Task: estimate the ML-G0W0 with spin-orbit coupling result for YLaLi6At12 (R-3m, #166).
Answer: estimated energy band gap 3.94 eV

Q: What does ML-DD-r2SCANH with spin-orbit coupling give for In3Tl2LiF12 (P21/c, #14)?
A: The estimated energy band gap is 7.10 eV.

Q: What does ML-HSE06 hybrid DFT give for Mg2CoP2O8 (P21/c, #14)?
A: The estimated energy band gap is 4.98 eV.

Q: What does ML-HSE06 hybrid DFT give for Sc6HoNa8 (P21/m, #11) (remark: 4f levels left out)?
A: The estimated energy band gap is 0.00 eV.

Q: What does ML-HSE06 hybrid DFT give for RbTl2PaF8 (I-4m2)?
A: The estimated energy band gap is 4.64 eV.

Q: What does ML-HSE06 hybrid DFT give for Cs2SbCl2OF14 (P2221, #17)?
A: The estimated energy band gap is 3.16 eV.

Task: estimate the ML-HSE06 hybrid DFT result for MgBi2 (C2/m).
Answer: estimated energy band gap 0.00 eV

Task: estimate the ML-GW (G₀W₀@r2SCAN) result for BaAl2P4O14 (P-1, #2).
Answer: estimated energy band gap 9.39 eV

Task: estimate the ML-HSE06 hybrid DFT result for NaCaSnON (R3m).
Answer: estimated energy band gap 2.50 eV

Q: What does ML-HSE06+D3 give for TiGeO3 (R-3, #148)?
A: The estimated energy band gap is 1.89 eV.

Q: What does ML-HSE06 hybrid DFT give for Si3Sb6Se10S5 (P-3m1)?
A: The estimated energy band gap is 1.28 eV.

Task: estimate the ML-HSE06 hybrid DFT result for Ca2B6O13H4 (P21, #4).
Answer: estimated energy band gap 7.64 eV

Q: What does ML-DD-r2SCANH with spin-orbit coupling give for ReAl2Nb4Ca2AsO20 (C2, #5)?
A: The estimated energy band gap is 3.75 eV.

Q: What does ML-GW (G₀W₀@r2SCAN) give for Sr3AlN3 (P21/c)?
A: The estimated energy band gap is 3.02 eV.

Q: What does ML-HSE06 hybrid DFT give for MgLiGe3N5 (P21, #4)?
A: The estimated energy band gap is 4.02 eV.

Task: estimate the ML-HSE06 hybrid DFT result for RaAg2SnS4 (Ama2).
Answer: estimated energy band gap 2.04 eV

Q: What does ML-HSE06 hybrid DFT give for Nb4Sc2O13 (C2/m, #12)?
A: The estimated energy band gap is 4.13 eV.

Q: What does ML-HSE06 hybrid DFT give for CeTa4N4 (I4/m, #87)?
A: The estimated energy band gap is 0.00 eV.

Task: estimate the ML-HSE06 hybrid DFT result for S13H12Cl2As4OAl (P-1, #2).
Answer: estimated energy band gap 3.19 eV

Q: What does ML-HSE06 hybrid DFT give for InSb2O4 (P42/mbc, #135)?
A: The estimated energy band gap is 1.18 eV.

Q: What does ML-HSE06 hybrid DFT give for As3F (P-3, #147)?
A: The estimated energy band gap is 1.48 eV.

Task: estimate the ML-HSE06 hybrid DFT result for La14H12CdO8Sb (P2/c, #13).
Answer: estimated energy band gap 0.00 eV

Q: What does ML-HSE06 hybrid DFT give for AlGa3K4O8 (Pca21, #29)?
A: The estimated energy band gap is 5.01 eV.

Q: What does ML-HSE06 hybrid DFT give for AuYSrTe3 (Pna21, #33)?
A: The estimated energy band gap is 1.38 eV.

Q: What does ML-HSE06 hybrid DFT give for Nb2O3(SeO4)2 (C2/c)?
A: The estimated energy band gap is 4.39 eV.

Q: What does ML-HSE06 hybrid DFT give for CaBiNiCoO6 (Pc)?
A: The estimated energy band gap is 1.74 eV.

Q: What does ML-HSE06 hybrid DFT give for V2BaO2Br8 (C2/m, #12)?
A: The estimated energy band gap is 1.85 eV.

Q: What does ML-HSE06 hybrid DFT give for C10H7BF2N2O2 (P-1, #2)?
A: The estimated energy band gap is 2.86 eV.

Q: What does ML-HSE06 hybrid DFT give for RbKZnF4 (I4mm)?
A: The estimated energy band gap is 6.72 eV.

Task: estimate the ML-HSEsol result for Ag8CeMg16Ga7Te32 (I-42m).
Answer: estimated energy band gap 2.05 eV

Q: What does ML-DD-RSH-CAM with spin-orbit coupling give for YSbAuF11 (P2/m)?
A: The estimated energy band gap is 8.02 eV.

Task: estimate the ML-HSE06 hybrid DFT result for ZnKF3 (Pm-3m, #221).
Answer: estimated energy band gap 6.51 eV